the InP/In0.25Ga0.75As0.25P0.25Sb0.5 heterojunction, (110) orientation, at the in-plane lattice constant of InP was studied in ML-HSE06+SOC (remark: this method failed a lab check), where its conduction band lineup (In0.25Ga0.75As0.25P0.25Sb0.5 measured from InP) equals 0.2 eV.

the Hg0.6875Cd0.3125S/AlAs0.4375Sb0.5625 heterojunction, (001) orientation, at the in-plane lattice constant of InP was studied in ML-HSE06+SOC (remark: this method failed a lab check), where its conduction band lineup (AlAs0.4375Sb0.5625 measured from Hg0.6875Cd0.3125S) equals 1.5 eV.